Approximate values from a learned model for known or invented materials (not first-principles results)

ML-r2SCAN+rVV10 run on monoclinic ordered K₀.₅Li₀.₅SN in Cm, monoclinic, (010) facet finished: ionisation energy = 4.5 eV
ML-r2SCAN+rVV10 run on tetragonal YTaO₄ in I4₁/amd, tetragonal, (100) facet finished: ionisation energy = 7.6 eV
ML-r2SCAN run on hexagonal La₃CuSnS₇ in P6₃, hexagonal, (10-10) facet finished: ionisation energy = 5.7 eV
ML-r2SCAN run on NaGd2CuTe4 in Cmcm, (130) surface finished: ionisation energy = 4.7 eV
ML-r2SCAN run on orthorhombic Tl₅GeF₉ in Pmc2₁, orthorhombic, (110) facet finished: ionisation energy = 6.3 eV
ML-r2SCAN run on triclinic Na₂Ra₂UO₂S₄ in P-1, triclinic, (112) facet finished: ionisation energy = 4.7 eV
ML-r2SCAN run on cubic TeF₂ in Pa-3, cubic, (111) facet finished: ionisation energy = 6.4 eV
ML-r2SCAN run on triclinic K₈Ag₈Ho₇AlCl₄₀ in P-1, triclinic, (112) facet (remark: 4f levels left out) finished: ionisation energy = 6.3 eV
ML-r2SCAN run on SnSe2 in P61, (10-10) surface finished: ionisation energy = 5.8 eV
ML-r2SCAN+rVV10 run on tetragonal ordered Hg₀.₅Cd₀.₅Te in P-4m2, tetragonal, (001) facet finished: ionisation energy = 5.4 eV
ML-r2SCAN+rVV10 run on trigonal BaCaSnCl₆ in P-31c, trigonal, (10-12) facet finished: ionisation energy = 6.4 eV
ML-r2SCAN+rVV10 run on triclinic Re₃HS₄ in P-1, triclinic, (001) facet finished: ionisation energy = 5.9 eV